Surrogate-model predictions

| Formula | Symmetry | Case | Functional | Result |
|---|---|---|---|---|
| w-AlN | - | single Ni atom replacing Al next to one H atom in an interstitial position | ML-estimated HSE06 | binding energy evaluated at the conduction band's bottom -0.59 eV |
| zinc-blende GaAs | - | Cu replacing a Ga atom next to a F interstitial | ML-predicted HSE06 | pair binding energy (Cu_Ga(-1) + F_i(+1) → Cu_Ga–F_i(0)) 0.58 eV |
| wurtzite GaN | - | I on N's site next to interstitial H | ML-predicted HSE06 | binding energy of the pair in charge state +3 -0.76 eV |
| rhombohedral LaAlO3 | R-3c | C_La-Cu_La pair | surrogate HSE06 | binding energy (positive if they attract) (C_La(+1) + Cu_La(0) → C_La–Cu_La(+1)) 1.15 eV |
| bixbyite Y2O3 | - | interstitial H directly beside interstitial H | surrogate HSE06 | binding energy with pair and constituents neutral 4.28 eV |
| 4H-SiC | P63mc | nearest-neighbor pair of Mg substituting for Si and a B atom occupying a C site | ML-predicted HSE06 | energy released by the reaction B_C(-1) + Mg_Si(0) → B_C–Mg_Si(-1) 1.14 eV |
| bixbyite In2O3 | Ia-3 | N_O-Cl_i complex | ML-HSE06 | complex binding energy, N_O(+4) + Cl_i(+1) → N_O–Cl_i(+5) -1.24 eV |
| monoclinic ZrO2 | - | first-neighbour pair formed by Ta substituting for Zr and Ba substituting for Zr | ML-HSE06 | pair binding energy (Ba_Zr(-2) + Ta_Zr(+1) → Ba_Zr–Ta_Zr(-1)) 0.54 eV |
| B1 MgO | - | complex of Li replacing a Mg atom and a P_O substitution | ML-estimated HSE06 | binding energy for Li_Mg(-1) + P_O(-1) → Li_Mg–P_O(-2) -0.29 eV |
| wurtzite BeO | P63mc | Ag on Be's site next to interstitial Li | ML-predicted HSE06 | binding energy (positive if they attract) (Ag_Be(+1) + Li_i(+1) → Ag_Be–Li_i(+2)) -0.23 eV |
| zinc-blende GaP | F-43m | complex of Be at a Ga site and an Y_Ga substitution | estimated HSE06 | neutral binding energy 0.15 eV |
| beta-Ga2O3 | C2/m | nearest-neighbour configuration of interstitial Ga and one Mo atom in place of a host Ga atom | surrogate HSE06 | equilibrium binding energy at the host's own trapped hole's level -2.8 eV |